Machine-learning estimates for materials that may not exist (not simulated directly).

crystal; space group; case; functional; remark; result
film of YB₁₂(111) on CaO(100); -; -; ML-r2SCAN+rVV10 with HSE06 band edges; this method failed a lab check; electron barrier 1.99 eV
SmO2; I4cm; -; ML-r2SCANh; -; static dielectric constant 13.0
Ca₂N contact to WSSe monolayer (Se side down); -; -; ML-r2SCAN+rVV10; -; unrelaxed work of separation 1.08 J/m²
Ni₆WTa₂MgDy₂; Cmcm; (010) surface; ML-r²SCAN; -; work function 3.28 eV
film of MgY on ZnO(000-1); -; -; ML-r2SCAN with HSE06 band edges; this method failed a lab check; electron barrier -0.12 eV
Cs3VO3S; P21/m; -; ML-HSE; -; electronic permittivity 3.00
Ba₆MgGa₃As₂Au₁₄; Cmmm; -; ML-r²SCAN; -; bulk modulus 63 GPa
film of Ag(111) on CsPbCl₃(110); -; -; ML-r2SCAN+rVV10 with HSE06 band edges; this method failed a lab check; electron barrier 0.44 eV
lithium molybdenum oxide (Li₁₂Mo₅O₁₇); P-1; -; ML-r2SCAN+U; -; shear modulus 66 GPa
In2Ti5O11; P-1; (10-2) surface, from the bulk band edges; ML-r2SCAN+U; -; ionization potential 5.40 eV
Pd₃Bi₄CuZnSr₄; P-6m2; -; ML-GGA-PBEsol; -; bulk modulus 56 GPa
Tl3Y2NpTe6; C2/m; -; ML-r2SCAN and r2SCAN+rVV10; -; static dielectric constant 20.6
BaSb₂F₁₂; P-1; H interstitial; ML-r2SCAN+rVV10 with HSE06 band edges; further charges may be stable; transition level above valence band (0/-1) 5.72 eV
Sc-Ti-Ni-Al compound ScTiNi₄Al₂; P4/mmm; -; ML-r²SCAN; -; predicted band gap 0.00 eV
TiCrSbO₆; Cmm2; (010) surface, from the bulk band edges; ML-r²SCAN; -; ionization potential 7.09 eV
CuSe₂O₅; C2/c; for T = 300 K; ML-r2SCAN+rVV10; -; isotopically pure lattice thermal conductivity 2.24 W/(m K)
Bi₂₄O₄₁As₂; P222; -; ML-r²SCAN; -; electronic permittivity 5.56
non-crystalline WO₃–HfO₂–B₂O₃ (73.5 mol% WO₃, 18.4 mol% HfO₂, 8.1 mol% B₂O₃); -; -; ML-r2SCAN+rVV10; a learned potential made the glass; density 5.44 g/cm³
US2Br2; P-1; (110) surface; ML-r2SCAN+rVV10; -; ionization potential 6.24 eV
NdPd3S4; Pm-3n; Nd and S on each other's sites, charge: 0; ML-r2SCAN+rVV10; -; energy to exchange two nearby atoms 4.77 eV
BaTe(100) with a BeF₂(10-10) overlayer; -; -; ML-r2SCAN+rVV10; this method failed a lab check; work of separation 0.80 J/m²
In0.0625Al0.125Ga0.8125N/In0.125Al0.75Ga0.125N on AlN(0001); -; -; ML-HSE06 + SOC; this method failed a lab check; electron barrier from the first layer into the second 0.49 eV
film of Yb₃Si₅ on H-terminated diamond(110); -; -; ML-r²SCAN; -; interface energy 0.48 J/m²
lanthanum yttrium oxide (La₃YO₆); Cmc2₁; -; ML-HSE06, on the structure from r2SCAN; -; electronic permittivity in HSE06 3.83